A fitted model's guesses for possibly hypothetical materials:

[ML-r2SCAN+rVV10 and HSE06] monoclinic Sc2OBr3 [Cm]: high-frequency dielectric constant ε_∞ = 4.78
[ML-r2SCAN+rVV10 with HSE06 band edges] Pt(001) on La2O3(0001) (A-type sesquioxide structure): n-type barrier height = 3.01 eV